Properties predicted by machine learning for known or invented materials (not calculations):

Within an ML model of a dielectric-dependent hybrid + spin-orbit coupling, a NaNbO3/SrTiO3 heterostructure, pseudomorphic on KTaO3(001) (remark: this method failed a lab check) is found to have a VBO (NaNbO3 − SrTiO3) of -0.17 eV.

a β-AlGaO3/β-Al0.75In0.5Ga0.75O3 heterostructure, pseudomorphic on β-Al1.5Ga0.5O3(−201) was studied in an ML model of a dielectric-dependent hybrid + spin-orbit coupling (remark: this method failed a lab check), where its VBO (β-AlGaO3 − β-Al0.75In0.5Ga0.75O3) equals -0.59 eV.

Within an ML model of a dielectric-dependent hybrid + spin-orbit coupling, β-Al1.25Ga0.75O3/β-Al1.5Ga0.5O3 on β-AlGaO3(010) (remark: this method failed a lab check) is found to have a VBO (β-Al1.25Ga0.75O3 − β-Al1.5Ga0.5O3) of 0.07 eV.

Within an ML model of a dielectric-dependent hybrid + spin-orbit coupling, a PbSnO3/SrZrxGe1−xO3 (x = 0.5) heterostructure, pseudomorphic on YInO3(001) (remark: this method failed a lab check) is found to have a VBO (PbSnO3 − SrZr0.5Ge0.5O3) of 0.87 eV.

SrSn0.75Ti0.25O3/BiScO3 on PrScO3(001) was studied in an ML model of a dielectric-dependent hybrid + spin-orbit coupling (remark: this method failed a lab check), where its VBO (SrSn0.75Ti0.25O3 − BiScO3) equals -1.19 eV.

Within an ML model of a dielectric-dependent hybrid + spin-orbit coupling, a BaxPb1−xSnO3 (x = 0.5)/NaTaxSb1−xO3 (x = 0.25) heterostructure, pseudomorphic on KSbO3(001) (remark: this method failed a lab check) is found to have a VBO (Ba0.5Pb0.5SnO3 − NaTa0.25Sb0.75O3) of 0.79 eV.

Within an ML model of a dielectric-dependent hybrid + spin-orbit coupling, La0.5Bi0.5InO3/SrZr0.25Sn0.75O3 on SrSn0.5Ti0.5O3(001) (remark: this method failed a lab check) is found to have a VBO (La0.5Bi0.5InO3 − SrZr0.25Sn0.75O3) of 1.40 eV.

Within an ML model of a dielectric-dependent hybrid + spin-orbit coupling, a BaSnxGe1−xO3 (x = 0.5)/SrHfxTi1−xO3 (x = 0.5) heterostructure, pseudomorphic on Ca0.5Pb0.5HfO3(001) (remark: this method failed a lab check) is found to have a VBO (BaSn0.5Ge0.5O3 − SrHf0.5Ti0.5O3) of -0.02 eV.

a SrSnO3/SrxCa1−xZrO3 (x = 0.5) heterostructure, pseudomorphic on GdScO3(001) was studied in an ML model of a dielectric-dependent hybrid + spin-orbit coupling (remark: this method failed a lab check), where its VBO (SrSnO3 − Sr0.5Ca0.5ZrO3) equals -0.23 eV.

a LaInO3/SrTiO3 heterostructure, pseudomorphic on K0.5Na0.5TaO3(001) was studied in an ML model of a dielectric-dependent hybrid + spin-orbit coupling (remark: this method failed a lab check), where its VBO (LaInO3 − SrTiO3) equals -0.05 eV.

Within an ML model of a dielectric-dependent hybrid + spin-orbit coupling, a BiGaO3/BaHfxTi1−xO3 (x = 0.25) heterostructure, pseudomorphic on KTaO3(001) (remark: this method failed a lab check) is found to have a VBO (BiGaO3 − BaHf0.25Ti0.75O3) of 0.88 eV.

a LaAlxY1−xO3 (x = 0.5)/SrZrxSn1−xO3 (x = 0.75) heterostructure, pseudomorphic on LaGa0.25In0.75O3(001) was studied in an ML model of a dielectric-dependent hybrid + spin-orbit coupling (remark: this method failed a lab check), where its VBO (LaAl0.5Y0.5O3 − SrZr0.75Sn0.25O3) equals 0.55 eV.

Within an ML model of a dielectric-dependent hybrid + spin-orbit coupling, a β-AlInxGa1−xO3 (x = 0.5)/β-(InxGa1−x)2O3 (x = 0.125) heterostructure, pseudomorphic on β-AlGaO3(010) (remark: this method failed a lab check) is found to have a VBO (β-AlIn0.5Ga0.5O3 − β-In0.25Ga1.75O3) of 0.01 eV.

Within an ML model of a dielectric-dependent hybrid + spin-orbit coupling, β-Ga2O3/β-Sc0.5Ga1.5O3 on β-Al0.75Ga1.25O3(001) (remark: this method failed a lab check) is found to have a VBO (β-Ga2O3 − β-Sc0.5Ga1.5O3) of -0.01 eV.

a BaxSr1−xZrO3 (x = 0.5)/Y0.5Bi0.5Sc0.25Lu0.75O3 heterostructure, pseudomorphic on SrTiO3(001) was studied in an ML model of a dielectric-dependent hybrid + spin-orbit coupling (remark: this method failed a lab check), where its VBO (Ba0.5Sr0.5ZrO3 − Y0.5Bi0.5Sc0.25Lu0.75O3) equals -1.62 eV.

Within an ML model of a dielectric-dependent hybrid + spin-orbit coupling, a β-AlInxGa1−xO3 (x = 0.5)/β-(InxGa1−x)2O3 (x = 0.125) heterostructure, pseudomorphic on β-Al1.5In0.5O3(−201) (remark: this method failed a lab check) is found to have a VBO (β-AlIn0.5Ga0.5O3 − β-In0.25Ga1.75O3) of 0.07 eV.

a β-Al1.25In0.5Ga0.25O3/β-(AlxGa1−x)2O3 (x = 0.375) heterostructure, pseudomorphic on β-Al0.25In0.25Ga1.5O3(001) was studied in an ML model of a dielectric-dependent hybrid + spin-orbit coupling (remark: this method failed a lab check), where its VBO (β-Al1.25In0.5Ga0.25O3 − β-Al0.75Ga1.25O3) equals -0.10 eV.

Within an ML model of a dielectric-dependent hybrid + spin-orbit coupling, a β-AlInxGa1−xO3 (x = 0.5)/β-AlGaO3 heterostructure, pseudomorphic on β-Ga2O3(010) (remark: this method failed a lab check) is found to have a VBO (β-AlIn0.5Ga0.5O3 − β-AlGaO3) of -0.04 eV.

Within an ML model of a dielectric-dependent hybrid + spin-orbit coupling, β-Al1.25In0.25Ga0.5O3/β-Al1.5In0.25Ga0.25O3 on β-Ga2O3(−201) (remark: this method failed a lab check) is found to have a VBO (β-Al1.25In0.25Ga0.5O3 − β-Al1.5In0.25Ga0.25O3) of 0.06 eV.

BaZr0.75Hf0.25O3/BaGeO3 on CaZrO3(001) was studied in an ML model of a dielectric-dependent hybrid + spin-orbit coupling (remark: this method failed a lab check), where its VBO (BaZr0.75Hf0.25O3 − BaGeO3) equals -0.52 eV.

Ba0.5Pb0.5Hf0.75Ti0.25O3/SrGeO3 on KSbO3(001) was studied in an ML model of a dielectric-dependent hybrid + spin-orbit coupling (remark: this method failed a lab check), where its VBO (Ba0.5Pb0.5Hf0.75Ti0.25O3 − SrGeO3) equals 0.66 eV.

Within an ML model of a dielectric-dependent hybrid + spin-orbit coupling, β-Al0.5In0.5GaO3/β-Al0.5Ga1.5O3 on β-Al1.25In0.25Ga0.5O3(−201) (remark: this method failed a lab check) is found to have a VBO (β-Al0.5In0.5GaO3 − β-Al0.5Ga1.5O3) of 0.47 eV.

Within an ML model of a dielectric-dependent hybrid + spin-orbit coupling, a BaHfxTi1−xO3 (x = 0.25)/KTaO3 heterostructure, pseudomorphic on LaScO3(001) (remark: this method failed a lab check) is found to have a VBO (BaHf0.25Ti0.75O3 − KTaO3) of 0.08 eV.

β-Al0.25In0.25Ga1.5O3/β-In0.25Ga1.75O3 on β-In0.25Ga1.75O3(−201) was studied in an ML model of a dielectric-dependent hybrid + spin-orbit coupling (remark: this method failed a lab check), where its VBO (β-Al0.25In0.25Ga1.5O3 − β-In0.25Ga1.75O3) equals 0.00 eV.